LaYPd2Ge2 (P-3m1) by ML-r2SCAN → universal elastic anisotropy (AU) 0.49
Mg3Al8Zn6Sn4Rh3 (P-3m1) by ML-r2SCAN → universal elastic anisotropy (AU) 0.52